We used a machine-learned model to estimate what the named method would give for every value below; these are not calculations or measurements. Some random noise has been added.

The pair dissociation energy (energy needed to split the neutral pair into isolated neutral defects) obtained with ML-predicted HSE06 for an extra C atom between lattice sites with Ru occupying one Ge site as its nearest neighbour in SiGe is 1.6 eV.
At the ML-predicted HSE06 level, the pair binding strength (energy by which the neutral pair lies below its separate neutral constituents) for one Si atom in place of a host Ge atom and the Na-on-Ge substitution in adjacent positions in the Ge (Fd-3m) lattice is 0.5 eV.
The ML-predicted HSE06 value of the binding energy (drop in energy from two distant neutral defects to one neutral pair) for an interstitial Ti atom with an extra Mo atom between lattice sites as its nearest neighbour in germanium is 1.5 eV.
Next is a dopant-vacancy complex of composition In3V in Si (Fd-3m) after capturing the Cr_i defect (remark: all defects neutral), where ML-predicted HSE06 puts the binding energy of the added interstitial at 1.6 eV.
For reference, the ML-predicted HSE06 cumulative binding energy for a vacancy decorated with two Te and one Be on adjacent substitutional sites in Ge (remark: all defects neutral) is about 5.7 eV.
For a single Ru interstitial and a substitutional Cl atom on neighbouring sites in germanium, the pair binding energy (energy of the isolated neutral defects minus that of the neutral pair) at the ML-predicted HSE06 level of theory is about 2.19 eV.
Our ML-predicted HSE06 estimate of the defect-pair binding energy for the Al_Si substitutional defect in the first coordination shell of a vacancy left by a missing Si atom in SiGe (remark: all defects neutral) is 0.2 eV.
Checked the ML-predicted HSE06 neutral-interstitial binding energy for the H interstitial bound to a dopant-vacancy complex of composition Se3V in Ge (Fd-3m) and got 1.8 eV.
Note on Ge (Fd-3m) with an extra Pd atom between lattice sites sitting right next to one O atom in an interstitial position: binding energy (energy released when two neutral defects form a neutral pair) with ML-predicted HSE06 is 0.5 eV.
ML-predicted HSE06 predicts the incremental interstitial binding energy for one Na atom in an interstitial position held at the vacancy-dopant cluster Ga3V in Si (Fd-3m) (remark: all defects neutral) to be 2.5 eV.
Here the pair stabilization energy (energy saved by combining two neutral defects into a neutral complex) for SiGe with a single Li atom replacing Si sitting right next to the Se_Ge substitutional defect is given by ML-predicted HSE06 as 3.11 eV.
Note that the ML-predicted HSE06 binding energy (cost of moving the two defects far apart, all species neutral) for Y on the Ge sublattice adjacent to Au substituting for Ge in SiGe, ordered as zinc blende (the real alloy is random) is about 0.9 eV.
System: Cu substituting for Si in the first coordination shell of the W_Ge substitutional defect in SiGe, ordered as zinc blende (the real alloy is random); functional: ML-predicted HSE06; neutral-pair binding energy (positive when the pair is more stable than its separate neutral parts): 0.7 eV.
Method: ML-predicted HSE06; property: interstitial binding energy (relative to the existing neutral cluster and a distant neutral interstitial, positive if bound); structure: one Li atom in an interstitial position added to a complex of one vacancy and four Bi on adjoining lattice sites in Si (Fd-3m); value: 0.6 eV.
The neutral complex binding energy that ML-predicted HSE06 assigns to germanium containing a single Pt atom replacing Ge and a single Fe atom replacing Ge as nearest neighbours is 0.4 eV.
For substitutional Bi and a single H interstitial side by side in Ge (remark: all defects neutral), the ML-predicted HSE06 pairwise binding energy is 0.50 eV.
For the stepwise interstitial binding energy of the Ti_i defect held at a dopant-vacancy complex of composition As4V in germanium (remark: all defects neutral), ML-predicted HSE06 yields 1.8 eV.
For reference, the ML-predicted HSE06 capture energy (drop in energy on adding one neutral interstitial to the neutral cluster) for silicon containing one F atom in an interstitial position attached to a single Se4V defect is 1.3 eV.
